At 300 K, cobalt(III) chloride has an ML-estimated ionisation energy of 8.2 electron volts.